Values estimated by a neural network:

strontium zinc sulfide (SrZn3S4) (space group I-42m)
functional: ML-r2SCAN+rVV10
predicted bandgap energy: 2.22 eV

Ca0.7Y0.3O0.7N0.3/4H-SiC heterojunction
functional: ML-r2SCAN with hybrid band edges
remark: a learned potential made the glass; this method failed a lab check
CBO (barrier for electrons): -0.84 eV

Ag2GaBS4 (space group P2/m), temperature: 300
functional: ML-DFT (r2SCAN)
directionally averaged lattice thermal conductivity κ_l at 300 K for a monoisotopic composition (Peierls–Boltzmann equation, r2SCAN): 0.90 W m⁻¹ K⁻¹

YMgSc2O2F7 (space group P21/c)
functional: ML-DFT (r2SCAN)
hole effective mass m_p*: 6.1 m₀

Ta2O5(100) (C2/c) on 4H SiC(11-20)
functional: ML-r2SCAN+rVV10 with HSE06 band edges
valence band offset ΔE_v (positive if lower in SiC): -2.09 eV

Ta(110)/BaO(110)
functional: ML-r2SCAN+rVV10 with HSE06 band edges
n-type SBH: -0.17 eV

RhTe2–1L-WSi2N4 interface
functional: ML-r2SCAN+rVV10
work of adhesion W_adh for rigid separation: 0.29 J m-2

magnesium aluminum tin nitride (MgAl2SnN4) (space group I-4), neutral N-site vacancy (VN), at the N-rich extreme
functional: ML-DFT (r2SCAN)
energy of formation: 3.48 eV

Fe3Sb2O7Br (space group R3m), Fe vacancy migration, ion charge: 3, path: the easiest
functional: ML-HSE06 on a learned potential's paths
E_m: 1.32 eV

NaPH2Se2 (space group C2/m)
functional: ML-r2SCAN+rVV10
predicted bandgap energy: 2.27 eV

strontium indium sulfide (Sr2In2S5) (space group P-3m1), In-on-S antisite defect (InS)
functional: ML-hybrid DFT (HSE06)
remark: further charges may be stable
(+/0) defect level above the top of the valence band: 1.52 eV

barium ytterbium scandium oxide (Ba4YbSc3O10) (space group Ima2)
functional: an ML model of a calculation of effective masses (r2SCAN on HSE06's structure, without spin-orbit coupling)
average effective mass of holes: 3.9 m₀